Machine-learning estimates, not calculations

We ran surrogate HSE06 on Li on Si's site next to Y on Si's site in alpha-quartz SiO2 and found that its binding energy (positive if they attract) (Fermi level at mid-gap) is 0.95 eV.

When interstitial Fe next to interstitial vanadium (V, which isn't a vacancy) in diamond cubic Si (Fd-3m) is calculated with ML-estimated HSE06, the Eb (Feᵢ (q = 0) + vanadiumᵢ (q = 0) ⇌ (Feᵢ-vanadiumᵢ) (q = 0), isolated defects minus complex) is 0.74 eV.

When the As_N-I_N pair in hexagonal GaN is calculated with ML-HSE06, the binding energy for As_N(0) + I_N(+2) → As_N–I_N(+2) is 0.08 eV.

We ran ML-HSE06 on Mg on Zr's site next to interstitial H in Hf0.5Zr0.5O2 in hafnia's polar orthorhombic form, with Hf and Zr in alternate (001) planes and found that its binding energy (positive if they attract) (Mg_Zr(-2) + H_i(+1) → Mg_Zr–H_i(-1)) is 0.83 eV.

We ran ML-estimated HSE06 on the N-on-C substitution in the first coordination shell of the Cu-on-C substitution in 4H-SiC and found that its defect-pair binding energy for Cu_C(-1) + N_C(+1) → Cu_C–N_C(0) is 0.97 eV.

When substitutional As on the O site in the first coordination shell of Ga on the In sublattice in bixbyite In2O3 (Ia-3) is calculated with estimated HSE06, the charge-conserving binding energy for As_O(+3) + Ga_In(0) → As_O–Ga_In(+3) is 1.25 eV.

We ran ML-HSE06 on the As_N-Li_Al pair in wurtzite AlN (P63mc) and found that its binding energy when E_F lies at the valence band's top is 5.48 eV.

When a C_Al substitution next to Nb substituting for Al in α-Al2O3 is calculated with surrogate HSE06, the binding energy of the 0 complex is 2.21 eV.

When a complex of iodine on the arsenic site and a lithium interstitial in In0.5Ga0.5As, with In and Ga in alternate (001) planes (the real alloy is mostly random) is calculated with ML-predicted HSE06, the binding energy (attraction positive) for I_As(+2) + Li_i(+1) → I_As–Li_i(+3) is -0.66 eV.

We ran ML-predicted HSE06 on a vacant W site next to Na at an interstitial site in 2H-WSe2 and found that its binding energy for v_W(0) + Na_i(+1) → v_W–Na_i(+1) is 0.29 eV.

We ran ML-predicted HSE06 on Ti in place of one Si atom beside K on the Si site in beta-Si3N4 (P63/m) and found that its binding energy in the neutral charge state is 0.68 eV.

We ran estimated HSE06 on the nearest-neighbour pair of the Zn-on-Ge substitution and Ga at a site normally held by Ge in rutile GeO2 and found that its complex binding energy with E_F at mid-gap is -0.79 eV.